Approximate values from a learned model for real and hypothetical materials

With ML-r²SCAN+U, we obtain for BiCrO3 (C2/c, monoclinic) an effective hole mass of 3.20 m0.

Calculations on Sc2Ge3Ru2O13 (C2/m, monoclinic) with ML-DFT-r2SCAN yield an effective hole mass of 4.5 m0.

Calculations on Cd2Zn5FeSnS9 (Pmmn, orthorhombic) with ML-DFT-r2SCAN yield an effective hole mass of 4.3 m0.

With ML-r²SCAN+U+rVV10, we obtain for Rb3VBr6 (R-3c, rhombohedral) an effective hole mass of 11.0 m0.